Estimated by a model fitted to DFT

Pnma Ni3B(001) on I-42m Zr3GeO8(001) by estimated r²SCAN+rVV10 (remark: this method failed a lab check: work of separation) => work of separation (WoS) 1.67 J/m^2
Fm-3m Mg2Si(111) on Cmc21 Cs2S3(110) by estimated r²SCAN+rVV10 => work of separation (WoS) 0.33 J/m^2
body-centered cubic Li(110)/hexagonal ZrB2(10-11) interface by estimated r²SCAN+rVV10 => work of separation (WoS) 2.13 J/m^2
tetragonal BaTiO3(210)/tetragonal Bi2O2Te(103) interface by estimated r²SCAN+rVV10 => work of separation (WoS) 1.19 J/m^2
hexagonal MoP(10-10)/monoclinic Y2SiO5(10-1) interface by estimated r²SCAN+rVV10 (remark: this method failed a lab check: work of separation) => work of separation (WoS) 0.94 J/m^2
full-Heusler Co2MnSn(110)/hexagonal TaB2(10-11) interface by estimated r²SCAN+rVV10 => work of separation (WoS) 3.53 J/m^2
orthorhombic Rh2S3(001)/B3 AlSb(110) interface by estimated r²SCAN+rVV10 => work of separation (WoS) 1.68 J/m^2
tetragonal Nb5Se4(100)/rhombohedral AlF3(10-14) interface by estimated r²SCAN+rVV10 (remark: this method failed a lab check: work of separation) => work of separation (WoS) 0.88 J/m^2
rhombohedral Sb(0001)/rhombohedral Ga2O3(01-12) interface by estimated r²SCAN+rVV10 (remark: this method failed a lab check: work of separation) => work of separation (WoS) 0.51 J/m^2
Ta(110) on NiGe(011) (MnP structure) by estimated r²SCAN+rVV10 (remark: this method has passed no lab check, and failed one on pairs that react) => interfacial cleavage energy 3.68 J/m^2
FeB-type TiB(001)/tetragonal Ba2Nb5O9(001) interface by estimated r²SCAN+rVV10 => work of separation (WoS) 3.5 J/m^2
MgCu2-type YPt2(100)/tetragonal Ba3TiS5(001) interface by estimated r²SCAN+rVV10 (remark: this method failed a lab check: work of separation) => work of separation (WoS) 1.21 J/m^2
orthorhombic ZrGe2(010)/tetragonal Ta2B(001) interface by estimated r²SCAN+rVV10 => work of separation (WoS) 4.73 J/m^2
Fm-3m K2S(111) on R-3c InF3(01-12) by estimated r²SCAN+rVV10 => work of separation (WoS) 0.44 J/m^2
Ce(111) on CaMoO4(001) (scheelite structure) by estimated r²SCAN+rVV10 (remark: this method failed a lab check: a work of adhesion's change between two substrates) => interfacial cleavage energy 2.2 J/m^2
tetragonal BaO2(001)/orthorhombic InS(100) interface by estimated r²SCAN+rVV10 => work of separation (WoS) 0.36 J/m^2
P-3m1 PtTe2(0001) on Im-3m Mo(111) by estimated r²SCAN+rVV10 => work of separation (WoS) 2.12 J/m^2
hexagonal Nb4AlC3(0001)/hexagonal YSi2(11-20) interface by estimated r²SCAN+rVV10 => work of separation (WoS) 3.21 J/m^2
R-3 MgTiO3(01-12) on Fm-3m ZrO2(110) by estimated r²SCAN+rVV10 => work of separation (WoS) 2.09 J/m^2
Sr(111)/SrO(110) (rock salt type) interface by estimated r²SCAN+rVV10 (remark: this method failed a lab check: a work of adhesion's change between two substrates) => interfacial cleavage energy 1.12 J/m^2
CrSi2-type TaGe2(10-11)/face-centered cubic Rh(111) interface by estimated r²SCAN+rVV10 => work of separation (WoS) 3.93 J/m^2
tetragonal TaRu(110)/body-centered cubic Li(111) interface by estimated r²SCAN+rVV10 => work of separation (WoS) 2.46 J/m^2
P4/mmm BaNb7O9(001) on I4/m Ti4O5(001) by estimated r²SCAN+rVV10 => work of separation (WoS) 1.39 J/m^2
rhombohedral KErS2(0001)/tetragonal PbTiO3(100) interface by estimated r²SCAN+rVV10 => work of separation (WoS) 0.47 J/m^2
zircon-type HfSiO4(101)/orthorhombic Sr2Nb2O7(010) interface by estimated r²SCAN+rVV10 => work of separation (WoS) 1.22 J/m^2
3C-Ag(110)/rhombohedral AlF3(01-12) interface by estimated r²SCAN+rVV10 (remark: this method failed a lab check: work of separation) => work of separation (WoS) 0.35 J/m^2
Y(0001)/B2O3(01−11) (trigonal boria type) interface by estimated r²SCAN+rVV10 (remark: this method failed a lab check: a work of adhesion's change between two substrates) => interfacial cleavage energy 1.12 J/m^2
Pm-3m ThTe(110) on Fm-3m RbBr(110) by estimated r²SCAN+rVV10 (remark: this method failed a lab check: work of separation) => work of separation (WoS) 0.56 J/m^2
I4/mcm CuAl2(101) on Fm-3m La(110) by estimated r²SCAN+rVV10 => work of separation (WoS) 2.51 J/m^2
tetragonal YSi2(001)/cubic VN(100) interface by estimated r²SCAN+rVV10 => work of separation (WoS) 1.79 J/m^2
hexagonal LaZn5(10-10)/spinel ZnRh2O4(100) interface by estimated r²SCAN+rVV10 (remark: this method failed a lab check: work of separation) => work of separation (WoS) 4.04 J/m^2
cubic TiRu(111)/hexagonal TaS2(0001) interface by estimated r²SCAN+rVV10 => work of separation (WoS) 2.66 J/m^2